Approximate values: calculated results with some random noise added.

We consider N substituting for As at the In$_{0.25}$Ga$_{0.75}$As/GaAs(001) heterointerface (1.56×10¹⁴ per cm²), for which the approximate HSE06 shift of the band offsets (In0.25Ga0.75As less GaAs) is about 0.04 eV.
Within the approximate r2SCAN approximation, the shift of the band offsets (Ge less Si) for lead substituted for germanium or silicon at the interface of Ge grown on Si(110) (1.59×10¹⁴ per cm²) takes the value -0.01 eV.
If approximate r2SCAN is used for interstitial O at the Ge/Si(001) interface (0.84×10¹⁴ per cm²) (remark: a nearly equal site gives another shift), the resulting shift of the band offsets (Ge less Si) is 0.02 eV.
At the approximate HSE06 level, the shift of the band offsets (GaAs less Ge) for O as an interstitial at the interface of GaAs on Ge(110) (1.46×10¹⁴ per cm²) is 0.0 eV.
System: lead substituted for germanium or silicon at the interface of Si$_{0.5}$Ge$_{0.5}$ grown on Si(111) (1.95×10¹⁴ per cm²) (remark: the alloy is an ordered stand-in); functional: approximate HSE06; shift of the band offsets (Si0.5Ge0.5 less Si): 0.02 eV.
For the shift of the band offsets (GaAs less Ge) for substitutional S on the Ge site at the GaAs/Ge(110) interface (1.46×10¹⁴ per cm²) (remark: another sort of site lies lower), the approximate r2SCAN value is about 0.38 eV.
Checked the approximate HSE06 shift of the band offsets (Ge less Si) for interstitial O at the Ge/Si(001) interface (1.69×10¹⁴ per cm²) (remark: a nearly equal site gives another shift) and got about 0.07 eV.
Our approximate r2SCAN estimate of the shift of the band offsets (Si0.75Ge0.25 less Si) for Sn in place of Ge or Si at the interface of Si0.75Ge0.25 on Si(001) (1.69×10¹⁴ per cm²) (remark: the alloy is an ordered stand-in) is about 0.01 eV.
Within approximate r2SCAN, the shift of the band offsets (In0.25Ga0.75As less GaAs) for In$_{0.25}$Ga$_{0.75}$As on GaAs(001) with H incorporated interstitially at the interface (1.56×10¹⁴ per cm²) comes to -0.04 eV.
Question: For substitutional C on the Ge site at the GaAs/Ge(001) interface (0.78×10¹⁴ per cm²), what is the shift of the band offsets (GaAs less Ge) in approximate r2SCAN? Answer: about 0.1 eV.
Q: What is the approximate HSE06 shift of the band offsets (In0.5Al0.5As less In0.5Ga0.5As) for P in place of As at the interface of In0.5Al0.5As on In0.5Ga0.5As(001) (1.44×10¹⁴ per cm²)? A: about 0.02 eV.
This section concerns lead substituted for germanium or silicon at the interface of Si$_{0.75}$Ge$_{0.25}$ grown on Si(001) (0.84×10¹⁴ per cm²) (remark: the alloy is an ordered stand-in), whose shift of the band offsets (Si0.75Ge0.25 less Si) in approximate r2SCAN is 0.01 eV.
What does approximate r2SCAN give for the shift of the band offsets (In0.25Ga0.75N less GaN) of a substitutional B impurity (Ga or In site) at the In$_{0.25}$Ga$_{0.75}$N/GaN(0001) interface (2.85×10¹⁴ per cm²)? -0.1 eV.
Going by approximate HSE06, the shift of the band offsets (Al0.25Ga0.75N less GaN) for As in place of N at the interface of Al0.25Ga0.75N on GaN(0001) (2.85×10¹⁴ per cm²) should be about -0.2 eV.
Note that the approximate HSE06 shift of the band offsets (In0.25Ga0.75N less GaN) for As substituting for N at the In$_{0.25}$Ga$_{0.75}$N/GaN(0001) heterointerface (2.85×10¹⁴ per cm²) is -0.1 eV.
Within approximate r2SCAN, the shift of the band offsets (In0.25Ga0.75N less GaN) for a substitutional Sc impurity (Ga or In site) at the In$_{0.25}$Ga$_{0.75}$N/GaN(0001) interface (0.95×10¹⁴ per cm²) (remark: a nearly equal site gives another shift) comes to about 0.0 eV.
